an ML model of a learned potential gives amorphous GaSbTeSe (atomic ratio Ga:Sb:Te:Se = 5:44:16:35) a density ρ of 5.5 g/cm3.
an ML model of a learned potential gives amorphous Si–La–O–N (19.5 at.% Si, 18 at.% La, 55.6 at.% O and 6.9 at.% N) a density ρ of 4.6 g/cm3.